La16.6W9.1Hf4.2P2.6O67.4 glass by ML-r2SCAN with HSE06's shift (remark: a learned potential made the glass; this method failed a lab check) => predicted optical band gap (Tauc) 4.52 eV
Ti3SiReLaO (I41md), (001) surface by ML-DFT-r2SCAN => E_surf 1.09 J m-2